Machine-learning estimates for real and hypothetical materials.

monoclinic Sr6Sm2Al7SbO22 in P21/c, #14 (temperature: 300 K) was studied in ML-r2SCAN, where its isotopically pure lattice thermal conductivity equals 1.9 W/(m K).
monoclinic AgAs2O6 in C2/m, #12 (temperature: 300 K) was studied in ML-r2SCAN, where its isotopically pure lattice thermal conductivity equals 13 W/(m K).
Sr2WS5 in Pmm2 (at 300 K) was studied in ML-r2SCAN+rVV10, where its isotopically pure lattice thermal conductivity equals 1.3 W/(m K).
Within ML-r2SCAN, monoclinic Cu2HgSiSeS3 in Cm, #8 is found to have a mean lattice thermal conductivity with one isotope of each element at 300 K by the Boltzmann equation in r2SCAN of 1.3 W/(m K).
Within ML-r2SCAN+U, hexagonal Ga11NiN7O4 in P6/mmm, #191 (temperature: 300 K) is found to have an isotopically pure lattice thermal conductivity of 23 W/(m K).
tetragonal lutetium oxide iodide (LuOI) in P4/nmm, #129 (temperature: 300) was studied in ML-r2SCAN+rVV10, where its mean lattice thermal conductivity with one isotope of each element at 300 K by the Boltzmann equation in r2SCAN equals 5 W/(m K).
Within ML-r2SCAN, monoclinic Cd2P3Cl in C2/c, #15 is found to have a mean lattice thermal conductivity with one isotope of each element at 300 K by the Boltzmann equation in r2SCAN of 2.0 W/(m K).
HgCo(SCN)4 in I-4 (at 300 K) was studied in ML-r2SCAN, where its isotopically pure lattice thermal conductivity equals 0.7 W/(m K).
trigonal zinc tantalate (ZnTa2O6) in P-31m, #162 (temperature: 300 K) was studied in ML-r2SCAN, where its isotopically pure lattice thermal conductivity equals 3 W/(m K).
orthorhombic SbSAt in Pnma, #62 (temperature: 300) was studied in ML-r2SCAN+rVV10, where its mean lattice thermal conductivity with one isotope of each element at 300 K by the Boltzmann equation in r2SCAN equals 1.1 W/(m K).
triclinic AgPdNbO4 in P1, #1 (temperature: 300 K) was studied in ML-r2SCAN, where its isotopically pure lattice thermal conductivity equals 2.3 W/(m K).
Within ML-r2SCAN+rVV10, monoclinic Ba3Ge3H2IN3 in Pm, #6 (temperature: 300 K) is found to have an isotopically pure lattice thermal conductivity of 1.8 W/(m K).